Estimates for ideal, clean interfaces

surrogate r²SCAN+rVV10 run on Fm-3m Cu(111) on P6322 BaAl2O4(10-10) (remark: this method failed a lab check: work of separation) finished: W_sep = 1.2 J/m^2
surrogate r²SCAN+rVV10 run on P-3m1 MgBe2N2(0001) on P-3m1 SnSe2(0001) finished: W_sep = 0.3 J/m^2